Just to confirm, the room-temperature ML-estimated elastic constant C12 of CrC2 is 24.1 GPa.